Output of a DFT surrogate for materials that may not exist (not simulated directly).

ML-r²SCAN predicts that SnTiMn2 (#225) has an ε2 at 1.5 eV excluding the intraband (Drude) term of 22.